ML estimates for real and hypothetical materials.

With ML-HSE06, we obtain for amorphous Si<sub>15</sub>As<sub>6</sub>Sb<sub>50</sub>Se<sub>29</sub> (remark: a learned potential made the glass) a predicted band gap excluding tail states of 1.45 eV. Calculations on amorphous As<sub>14</sub>Te<sub>13</sub>Se<sub>73</sub> with ML-HSE06 (remark: a learned potential made the glass) yield a predicted band gap excluding tail states of 1.84 eV.